Within ML-r2SCAN+rVV10, Ba₂SnAs₂ (space group P2₁/c) (300 K) is found to have a kL (no isotope scattering) of 1.55 W m⁻¹ K⁻¹.

Zn₂MnPd₂O₈ (space group C2/m) (300 K) was studied in ML-r2SCAN, where its kL (no isotope scattering) equals 12.6 W m⁻¹ K⁻¹.

Ag₂HfTe₃ (space group Cmc2₁) (temperature: 300) was studied in ML-r2SCAN+rVV10, where its Tr(κL)/3 of the isotopically pure material at 300 K (BTE, r2SCAN functional) equals 0.56 W m⁻¹ K⁻¹.

Within ML-r2SCAN, Ag2SiS3 (space group Cc) (at 300 K) is found to have a kL (no isotope scattering) of 0.40 W m⁻¹ K⁻¹.

Within ML-r2SCAN+rVV10, AgNiZnSiTe₄ (space group P1) is found to have a Tr(κL)/3 of the isotopically pure material at 300 K (BTE, r2SCAN functional) of 1.78 W m⁻¹ K⁻¹.

magnesium gallate (MgGa₂O₄) (space group Pnma) (300 K) was studied in ML-r2SCAN, where its kL (no isotope scattering) equals 4.4 W m⁻¹ K⁻¹.

Within ML-r2SCAN, TlPbSb₃TeO₁₀F₂ (space group P2₁2₁2₁) is found to have a Tr(κL)/3 of the isotopically pure material at 300 K (BTE, r2SCAN functional) of 0.66 W m⁻¹ K⁻¹.

calcium diantimonide (CaSb₂) (space group Pna2₁) was studied in ML-r2SCAN+rVV10, where its Tr(κL)/3 of the isotopically pure material at 300 K (BTE, r2SCAN functional) equals 0.93 W m⁻¹ K⁻¹.

Within ML-r2SCAN, Zn₂OTe (space group I4̄2d) (300 K) is found to have a kL (no isotope scattering) of 7.1 W m⁻¹ K⁻¹.

Tl₆O₇ (space group P1̄) (300 K) was studied in ML-r2SCAN+U, where its kL (no isotope scattering) equals 0.97 W m⁻¹ K⁻¹.

CoZr(AsO₄)₂ (space group I4̄m2) (300 K) was studied in ML-r2SCAN+U, where its kL (no isotope scattering) equals 6.9 W m⁻¹ K⁻¹.

CaSc2O4 (space group Fd-3m) was studied in ML-r2SCAN, where its Tr(κL)/3 of the isotopically pure material at 300 K (BTE, r2SCAN functional) equals 13.4 W m⁻¹ K⁻¹.

FeGaRh₂O₆ (space group Pc) (300 K) was studied in ML-r2SCAN+U, where its kL (no isotope scattering) equals 15.8 W m⁻¹ K⁻¹.

YTm3Cu4O8 (space group Cc) (temperature: 300) was studied in ML-r2SCAN, where its Tr(κL)/3 of the isotopically pure material at 300 K (BTE, r2SCAN functional) equals 5.8 W m⁻¹ K⁻¹.

RbNdO₂ (space group I4₁/amd) (300 K) was studied in ML-r2SCAN, where its kL (no isotope scattering) equals 4.7 W m⁻¹ K⁻¹.

Ca₂FeNbSe₆ (space group P2₁/c) (300 K) was studied in ML-r2SCAN, where its kL (no isotope scattering) equals 1.32 W m⁻¹ K⁻¹.